Approximate values: calculated results with some random noise added.

The approximate r²SCAN (VASP, relaxed) value of the E_seg (bulk → site) for the Sb-doped a-Ti0.50Si0.50/Si contact (sample 18, dopant on Si site 10 in the film, coordination 4 Ti + 2 Si) is -0.51 eV.
For the segregation energy from bulk Si0.5Ge0.5 for the Si0.5Ge0.5/Si(111) interface containing O interstitials (sheet concentration of 1.95×10¹⁴ atoms/cm²) (remark: the alloy is an ordered stand-in), the approximate HSE06 value is about 0.0 eV.
We report the approximate r²SCAN+rVV10 with HSE06 band edges valence band discontinuity ΔE_v (positive if higher in Sr2TiO4) for I4/mmm Sr2TiO4(001) on I-4 ZnGa2Se4(100) as 1.06 eV.
The approximate r2SCAN data give the trap level E_t − E_v (-/2-) for the Lu_Hf–F_i complex in monoclinic hafnium oxide (P21/c) (remark: the host may rearrange around Lu_Hf–F_i(-1); Lu_Hf–F_i can rearrange into a lower defect) as about 1.02 eV.
Question: For migration of the Mg_Zn–Vac_Zn pair in zinc oxide (doubly negative), what is the maximum saddle-point energy of jumps in which the solute moves in approximate r2SCAN? Answer: about 0.73 eV.
This section concerns Ga in place of Ge or Si at the interface of Ge on Si0.25Ge0.75(001) (1.59×10¹⁴ per cm²) (remark: the alloy is an ordered stand-in), whose E_rel (Ge site, Si0.25Ge0.75 interior, main interface site = 0) in approximate r2SCAN is about 0.13 eV.
